Predictions of a model fitted to DFT for known or invented materials (not first-principles results):

ML-r²SCAN run on ordered La3NiBTe3.5S3.5 (R-3), temperature: 300 K finished: isochoric heat capacity = 1.4 MJ/(m³ K)
ML-r²SCAN+rVV10 run on Ba2AsFeS5 (Pnma), temperature: 300 K finished: isochoric heat capacity = 1.5 MJ/(m³ K)
ML-r²SCAN run on WMg3O6 (R-3), temperature: 300 K finished: isochoric heat capacity = 2.8 MJ/(m³ K)
ML-r²SCAN+U run on Ba4CoSbO8 (Cmmm), at 300 K finished: isochoric heat capacity = 2.2 MJ/(m³ K)
ML-r²SCAN run on SrLaBO4 (P21/m), at 300 K finished: isochoric heat capacity = 2.3 MJ/(m³ K)
ML-r²SCAN run on BeCdO2 (Pmn2_1), temperature: 300 K finished: isochoric heat capacity = 2.8 MJ/(m³ K)
ML-r²SCAN run on Rh2MnS4 (Fd-3m), temperature: 300 K finished: isochoric heat capacity = 2.0 MJ/(m³ K)
ML-r²SCAN run on YGeF7 (P2_1), temperature: 300 K finished: isochoric heat capacity = 2.6 MJ/(m³ K)